Estimates for ideal, clean interfaces

Within ML-estimated r²SCAN+rVV10, P63/mmc CuScO2(11-20) on Fm-3m NaCl(100) is found to have an ideal work of separation of 0.68 J/m².